Estimates for ideal, clean interfaces

Q: What does estimated r²SCAN+rVV10 give for cubic GaAs(111)B/rhombohedral KHoS₂(0001)?
A: The work of separation is 0.69 J m⁻².